* MgZr$_6$Zn$_2$ (space group C2/m): ML-r²SCAN enthalpy of formation -0.08 eV atom⁻¹
* KV$_3$ZnAgO$_9$ (space group I-4): ML-HSE enthalpy of formation -2.11 eV atom⁻¹
* La$_2$YAu (space group P4mm): ML-r²SCAN enthalpy of formation -0.41 eV atom⁻¹
* VCuSi (space group P2$_1$/c): ML-r²SCAN enthalpy of formation -0.29 eV atom⁻¹
* TaV₂AuN (space group P4/mmm, No. 123): ML-r²SCAN enthalpy of formation -0.67 eV atom⁻¹
* Rb2Tl2PoO (space group P-4): ML-r2SCAN+rVV10 enthalpy of formation -0.86 eV atom⁻¹
* Ca$_2$In$_5$Sn$_5$Pt$_2$Rh$_8$ (space group Pmmn): ML-r²SCAN enthalpy of formation -0.59 eV atom⁻¹
* Mg$_3$TiNi$_2$ (space group Fd-3m): ML-r²SCAN enthalpy of formation -0.23 eV atom⁻¹
* LaAuGa$_4$ (space group P2$_1$/m): ML-r²SCAN enthalpy of formation -0.50 eV atom⁻¹
* ZrPmLa$_4$ (space group F-43m): ML-r²SCAN enthalpy of formation 0.06 eV atom⁻¹
* CdMnAl$_4$Se$_8$ (space group P-4): ML-r²SCAN enthalpy of formation -0.99 eV atom⁻¹
* Sn$_7$C$_2$ (space group P-1): ML-r²SCAN enthalpy of formation 0.09 eV atom⁻¹